# Surrogate-model predictions for materials that may not exist (not calculations)

We ran ML-r2SCAN shifted to the HSE06 gap + spin-orbit coupling on RbAgCl$_{2}$ (#140) and found that its zero-frequency electronic birefringence Δn(0) is 0.039.

We ran ML-r2SCAN+rVV10 shifted to the HSE06 gap on Ir$_{4}$H$_{6}$CdN$_{8}$ (#14) and found that its zero-frequency electronic birefringence Δn(0) is 0.34.

We ran ML-r2SCAN+rVV10 shifted to the HSE06 gap on Y$_{6}$CoCl$_{10}$ (#2) and found that its zero-frequency electronic birefringence Δn(0) is 0.234.

We ran ML-r2SCAN+rVV10 shifted to the HSE06 gap on RbNaSn$_{2}$As$_{2}$ (#156) and found that its zero-frequency electronic birefringence Δn(0) is 0.38.

We ran ML-r2SCAN+U shifted to the HSE06 gap on SrGaPaO$_{5}$ (#15) and found that its zero-frequency electronic birefringence Δn(0) is 0.043.

When Pd$_{2}$SnO$_{6}$ (#162) is calculated with ML-r2SCAN shifted to the HSE06 gap, the zero-frequency electronic birefringence Δn(0) is 0.39.

We ran ML-r2SCAN+rVV10 shifted to the HSE06 gap on As$_{2}$Se$_{2}$S (#12) and found that its zero-frequency electronic birefringence Δn(0) is 0.98.

We ran ML-r2SCAN shifted to the HSE06 gap on SrCuCrSe$_{3}$ (#11) and found that its zero-frequency electronic birefringence Δn(0) is 0.29.

We ran ML-r2SCAN+rVV10 shifted to the HSE06 gap on C$_{9}$H$_{12}$BNO$_{4}$ (#4) and found that its zero-frequency electronic birefringence Δn(0) is 0.189.

We ran ML-r2SCAN shifted to the HSE06 gap on K$_{3}$In$_{2}$H$_{9}$ (#194) and found that its zero-frequency electronic birefringence Δn(0) is 0.069.

We ran ML-r2SCAN+rVV10 shifted to the HSE06 gap on S$_{8}$H$_{5}$ClB$_{4}$ (#2) and found that its zero-frequency electronic birefringence Δn(0) is 0.215.

When BaGa4WBr6Cl6 (#2) is calculated with ML-r2SCAN+rVV10 shifted to the HSE06 gap, the zero-frequency electronic birefringence Δn(0) is 0.129.

We ran ML-r2SCAN+rVV10 shifted to the HSE06 gap on Na$_{3}$MgSr$_{2}$Sb$_{3}$ (#35) and found that its zero-frequency electronic birefringence Δn(0) is 0.030.

When Ge$_{22}$H$_{28}$N$_{2}$O$_{6}$ (#6) is calculated with ML-r2SCAN+rVV10 shifted to the HSE06 gap, the zero-frequency electronic birefringence Δn(0) is 0.138.

We ran ML-r2SCAN+rVV10 shifted to the HSE06 gap on K$_{2}$CsInCl$_{6}$ (#14) and found that its zero-frequency electronic birefringence Δn(0) is 0.0042.

When Cs$_{4}$K$_{3}$Tl$_{3}$Ge$_{4}$Cl$_{18}$ (#13) is calculated with ML-r2SCAN+rVV10 shifted to the HSE06 gap, the zero-frequency electronic birefringence Δn(0) is 0.0244.